Surrogate-model predictions for possibly hypothetical materials (not first-principles results):

CoNi3O4 (space group Pmma, no. 51) / ML-r2SCAN+U / spacing between the uppermost valence band and the next one of like spin: 0.00 eV
Ge13H11CoPO6 (space group P-1, no. 2) / ML-r2SCAN+rVV10 / spacing between the uppermost valence band and the next one of like spin: 0.12 eV
NiUGd2SrO8 (space group Imm2, no. 44) / ML-r2SCAN+U / spacing between the uppermost valence band and the next one of like spin: 0.25 eV
Cr(PH3)2F3 (space group P-42m) / ML-r2SCAN+U+rVV10 / spacing between the uppermost valence band and the next one of like spin: 0.04 eV
V2CoBaCs2O8 (space group P2_1/c, no. 14) / ML-r2SCAN+U / spacing between the uppermost valence band and the next one of like spin: 0.00 eV
Hf2UBa3O9 (space group P-4b2, no. 117) / ML-r2SCAN+U / spacing between the uppermost valence band and the next one of like spin: 0.03 eV
CoRb2S2 (space group Ibam, no. 72) / ML-r2SCAN+rVV10 / spacing between the uppermost valence band and the next one of like spin: 0.00 eV
CoKAuF6 (space group F-43m, no. 216) / ML-r2SCAN+U / spacing between the uppermost valence band and the next one of like spin: 0.02 eV
ULi2Cs2Se4 (space group C2/m, no. 12) / ML-r2SCAN+rVV10 / spacing between the uppermost valence band and the next one of like spin: 0.22 eV
ZnV4AlSb2O14 (space group P6_3, no. 173) / ML-r2SCAN+U / spacing between the uppermost valence band and the next one of like spin: 0.00 eV
Ti4Co2CaO12 (space group C2, no. 5) / ML-r2SCAN+U+rVV10 / spacing between the uppermost valence band and the next one of like spin: 0.05 eV
TiNi3O5 (space group P2_1/m, no. 11) / ML-r2SCAN+U / spacing between the uppermost valence band and the next one of like spin: 0.02 eV
MnBa2TlO5 (space group P4/mmm, no. 123) / ML-r2SCAN+U / spacing between the uppermost valence band and the next one of like spin: 0.22 eV
Mn7Li5O16 (space group Pnnm, no. 58) / ML-r2SCAN+U / spacing between the uppermost valence band and the next one of like spin: 0.01 eV
VCs2Cl5 (space group Fmm2, no. 42) / ML-r2SCAN+U+rVV10 / spacing between the uppermost valence band and the next one of like spin: 0.01 eV
K3LiNp2Te6 (space group C2/m) / ML-r2SCAN+rVV10 / spacing between the uppermost valence band and the next one of like spin: 0.01 eV
Cs2MnMoS4 (space group Fddd) / ML-r2SCAN+rVV10 / spacing between the uppermost valence band and the next one of like spin: 0.02 eV
MoNd2O5 (space group P4/m, no. 83) / ML-r2SCAN+U / spacing between the uppermost valence band and the next one of like spin: 0.00 eV
Mo9MnTa3P6O48 (space group P1, no. 1) / ML-r2SCAN+U / spacing between the uppermost valence band and the next one of like spin: 0.24 eV
SrRu(PO4)2 (space group C2/m) / ML-r2SCAN / spacing between the uppermost valence band and the next one of like spin: 0.57 eV
C10H14Fe2NiO6 (space group P2_1, no. 4) / ML-r2SCAN+rVV10 / spacing between the uppermost valence band and the next one of like spin: 0.00 eV
MnTmO4 (space group I4_122, no. 98) / ML-r2SCAN+U / spacing between the uppermost valence band and the next one of like spin: 0.02 eV
Sc2CoGeO6 (space group R3, no. 146) / ML-r2SCAN+U / spacing between the uppermost valence band and the next one of like spin: 0.01 eV
MgMnNiS4 (space group C2/c) / ML-r2SCAN / spacing between the uppermost valence band and the next one of like spin: 0.07 eV
Ni2Cs3F7 (space group I4/mmm, no. 139) / ML-r2SCAN+U / spacing between the uppermost valence band and the next one of like spin: 0.00 eV
FeTaSbO6 (space group P-31c, no. 163) / ML-r2SCAN+U / spacing between the uppermost valence band and the next one of like spin: 0.00 eV
Ni(TlF4)F (space group C2/c) / ML-r2SCAN+U / spacing between the uppermost valence band and the next one of like spin: 0.06 eV
MnRaO3 (space group C222_1, no. 20) / ML-r2SCAN+U / spacing between the uppermost valence band and the next one of like spin: 0.01 eV
MnHgF6 (space group R-3, no. 148) / ML-r2SCAN+U / spacing between the uppermost valence band and the next one of like spin: 0.01 eV
FeMgSiO4 (space group Pnma, no. 62) / ML-r2SCAN+U / spacing between the uppermost valence band and the next one of like spin: 0.00 eV
TlAgCoBr4 (space group I-4) / ML-r2SCAN+U+rVV10 / spacing between the uppermost valence band and the next one of like spin: 0.06 eV
EuCsP4O12 (space group P2_1, no. 4) / ML-r2SCAN / spacing between the uppermost valence band and the next one of like spin: 0.00 eV